Surrogate-model predictions

When Im-3m K(110) on C2221 Y3TaO7(100) is calculated with surrogate r²SCAN+rVV10 (remark: this method failed a lab check: work of separation), the work of separation (WoS) is 0.99 J m-2. When P42/mnm TiO2(101) on P312 SrGeTeO6(11-20) is calculated with surrogate r²SCAN+rVV10, the work of separation (WoS) is 1.5 J m-2. We ran surrogate r²SCAN+rVV10 on P-3m1 Ta2C(0001) on P21/c ZnAs2(100) (remark: this method failed a lab check: work of separation) and found that its work of separation (WoS) is 2.17 J m-2. When Im-3m Cr(110) on P63/mmc Mg(10-11) is calculated with surrogate r²SCAN+rVV10, the work of separation (WoS) is 2.58 J m-2. We ran surrogate r²SCAN+rVV10 on LaZn(110) deposited on Nb(100) and found that its work of separation (WoS) is 2.79 J m-2. When Rh(111) deposited on Pt₃Si(111̄) is calculated with surrogate r²SCAN+rVV10, the work of separation (WoS) is 4.27 J m-2. We ran surrogate r²SCAN+rVV10 on Hf₂S(0001) deposited on TlSe(211) (remark: this method failed a lab check: work of separation) and found that its work of separation (WoS) is 3.76 J m-2. When LaPb₃(100) deposited on CuGaO₂(112̄0) is calculated with surrogate r²SCAN+rVV10 (remark: this method failed a lab check: work of separation), the work of separation (WoS) is 1.77 J m-2. When the La(001)/anatase-type TiO₂(101) interface is calculated with surrogate r²SCAN+rVV10 (remark: this method failed a lab check: a work of adhesion's change between two substrates), the interfacial cleavage energy is 2.08 J m-2. When Pt3Sn(111) on YOF(0001) (rhombohedral oxyfluoride structure) is calculated with surrogate r²SCAN+rVV10 (remark: this method failed a lab check: a work of adhesion's change between two substrates), the interfacial cleavage energy is 0.45 J m-2. When Nb₂B₃(010) deposited on V₃S(110) is calculated with surrogate r²SCAN+rVV10, the work of separation (WoS) is 4.76 J m-2. We ran surrogate r²SCAN+rVV10 on Co₂FeGa(100) deposited on HfRu(100) and found that its work of separation (WoS) is 4.79 J m-2.